| compound | method | barrier height ΦBn [eV] |
|---|---|---|
| Ir(001)/SrO-ended SrTiO3(001) stack | ML-r2SCAN+rVV10 with HSE06 band edges | 1.02 |
| Ir(111)/BeO(11−20) stack | ML-r2SCAN+rVV10 with HSE06 band edges | 5.76 |
| Al(001)/Nb2O5(110) stack | ML-r2SCAN+rVV10 with HSE06 band edges | 0.42 |
| Cu3Au(111)/BaO-ended BaZrO3(001) stack | ML-r2SCAN+rVV10 with HSE06 band edges | 2.09 |
| Ti(0001)/zinc blende-structured SiC(110) stack | ML-r2SCAN+rVV10 with HSE06 band edges | 0.53 |
| Ag(001)/MoO3(100) stack | ML-r2SCAN+rVV10 with HSE06 band edges | 0.41 |
| Bi(0001)/corundum-structured In2O3(01−12) stack | ML-r2SCAN+rVV10 with HSE06 band edges | 0.05 |
| CuPd(110)/Ta2O5(100) stack | ML-r2SCAN+rVV10 with HSE06 band edges | 0.86 |
| Ag(001)/SrF2(110) stack | ML-r2SCAN+rVV10 with HSE06 band edges | 4.03 |
| Cd(0001)/MgF2(101) stack | ML-r2SCAN+rVV10 with HSE06 band edges | 2.63 |
| Ni(001) on CaCO3(10−14) (calcite structure) | ML-r2SCAN+rVV10 with HSE06 band edges | 3.57 |
| Bi(0001)/Y2Si2O7(111) stack | ML-r2SCAN+rVV10 with HSE06 band edges | 3.00 |
| Au(111)/KBr(110) stack | ML-r2SCAN+rVV10 with HSE06 band edges | 3.06 |
| Ni(111)/YAlO3(001) stack | ML-r2SCAN+rVV10 with HSE06 band edges | 3.55 |
| Au(001)/ZnAl2O4(001) stack | ML-r2SCAN+rVV10 with HSE06 band edges | 2.98 |
| Os(0001)/YTaO4(010) stack | ML-r2SCAN+rVV10 with HSE06 band edges | 1.35 |
| W(110)/Sn-ended SrSnO3(010) stack | ML-r2SCAN+rVV10 with HSE06 band edges | 0.32 |
| Pb(111)/ZnF2(100) stack | ML-r2SCAN+rVV10 with HSE06 band edges | 0.29 |
| Sc(0001)/NaCl(110) stack | ML-r2SCAN+rVV10 with HSE06 band edges | 1.06 |
| Pt(111)/anatase-structured TiO2(001) stack | ML-r2SCAN+rVV10 with HSE06 band edges | 0.76 |
| Zn(0001)/SnO2(101) stack | ML-r2SCAN+rVV10 with HSE06 band edges | -0.25 |
| Co(0001)/corundum-structured In2O3(01−12) stack | ML-r2SCAN+rVV10 with HSE06 band edges | -0.25 |
| Ni(111)/BeAl2O4(100) stack | ML-r2SCAN+rVV10 with HSE06 band edges | 5.25 |
| CoAl(110) on SrHfO3(001) (orthorhombic perovskite structure) | ML-r2SCAN+rVV10 with HSE06 band edges | 2.00 |